Surrogate-model predictions (not first-principles results).

EuMn₂Sb₂ [No. 164] was studied in ML-r²SCAN+rVV10, where its imaginary dielectric function ε2 (interband only) at 1.5 eV equals 5.07.

Within ML-DFT (r2SCAN), Sc₄Nb₆Sn₂Se₃S₁₃ [No. 38] is found to have an imaginary dielectric function ε2 (interband only) at 1.5 eV of 5.94.

Within ML-DFT (r2SCAN), Mg₆ZnIn₅Ir [No. 221] is found to have an imaginary dielectric function ε2 (interband only) at 1.5 eV of 25.2.

Within ML-DFT (r2SCAN), SrIn₄ [No. 12] is found to have an imaginary dielectric function ε2 (interband only) at 1.5 eV of 33.9.

Within ML-DFT (r2SCAN), La₁₀Ga₃Te₃ [No. 189] is found to have an imaginary dielectric function ε2 (interband only) at 1.5 eV of 22.5.

Within ML-DFT (r2SCAN), La₂ZnSi₃ [No. 69] is found to have an imaginary dielectric function ε2 (interband only) at 1.5 eV of 23.3.

Within ML-DFT (r2SCAN), Ca₄Pd₂Mg₃ [No. 12] is found to have an imaginary dielectric function ε2 (interband only) at 1.5 eV of 11.6.

Sc6Al4Ga2PdRu2 [C2/m] was studied in ML-DFT (r2SCAN), where its imaginary dielectric function ε2 (interband only) at 1.5 eV equals 24.7.